Ca3GeO (Pm-3m, no. 221), vacancy-mediated oxygen self-diffusion, ion charge: -2, path: the easiest / ML-r2SCAN on a learned potential's paths / migration energy barrier 3.92 eV